Estimates, from a fitted model

Columns: ML-estimated Young modulus [GPa]; ML-estimated highest phonon frequency [THz]
Ru₃Sb₄: 160 7.96
Yb₅C₃: 80 15.9
ZrWNiC3: 370 25.9
Ba3NTi2V2 [Fm-3m]: 38 15.2
SnB: 160 22.1
CrRhSc: 160 8.65
NdB: 100 19.1
Ta₀.₆₂Co₀.₃₈: 250 9.89
Fe₂.₂₅Mn₀.₇₅Sn₀.₂₆As₀.₇₄: 150 9.43
Ca₂Y₂Cu₂Pd₆O₁₃: 140 19.8
HfC0.9186Ta0.0484 [Fm-3m]: 440 16.4
LaMg₂MoO₆: 170 24.1
Ga₂.₉₃FeGe₀.₀₇: 170 9.88
Gd₀.₂₅Y₀.₇₅: 59 4.21
SrCuSi: 80 9.54
Ti₆Nb₄Mg₇N₃: 170 16.1
Nb₃.₇Ge₀.₃ [Pm-3n]: 160 7.61
Ho2CdSn2 [P4/mbm]: 100 5.56
TiMnSb [F-43m]: 130 8.60
Ti₀.₉₇In₀.₀₃: 120 7.25
Sn₂Ge₃ [Pnma]: 80 7.90
Co₂.₁₃Sn₀.₈₇: 160 7.91
KSm(FeP)4 [I4/mmm]: 130 12.6
Ti0.9In0.1: 130 8.37
Ta₀.₀₄Cr₀.₉₆N₀.₉₇: 430 17.0
CrCoAg: 150 8.10
Ti₀.₃₆Ta₀.₄₃Cr₀.₂₁Ga₀.₁C₀.₉: 380 22.6
NaZnInSe₃: 34 7.68
Ti₀.₈₈₅Cr₀.₀₂₈Mo₀.₀₈₄O₀.₀₀₁₈: 110 9.06
Cr₀.₉Zn₀.₁: 250 10.4
Tb₀.₀₅Er₀.₉₅: 69 4.09
cobalt(III) oxide (Co₂O₃): 290 20.2